- RuAl(110) deposited on AlInAs2(100) [zincblende (110)]: ML-r²SCAN+rVV10 with HSE06 band edges (remark: this method failed a lab check) Schottky barrier height for electrons 0.40 eV
- Mg2TiIn4SnP8 in P-42m, at 300 K: ML-r²SCAN+rVV10 monoisotopic lattice thermal conductivity 19.2 W/(m·K)
- Au(110) deposited on SrZn2P2(0001): ML-r²SCAN+rVV10 with HSE06 band edges (remark: this method failed a lab check) Schottky barrier height for electrons 0.82 eV
- ScSb3Se6 in P21/m: ML-r²SCAN+rVV10 CBM effective mass 0.50 mₑ
- amorphous Sr52Al29Si19 oxide: an ML model of a learned potential density ρ 3.71 g/cm³
- cadmium gold sulfide CdAuS2 in #12: ML-hybrid DFT (HSE06) estimated band gap 0.78 eV
- Y3In on amorphous SiO2: ML-DFT (r2SCAN) (remark: a learned potential made the glass; this method failed a lab check) eWF 3.31 eV
- lanthanum indium oxide LaInO3 in #62: ML-DFT (r2SCAN) high-frequency dielectric constant ε∞ (r2SCAN) 4.51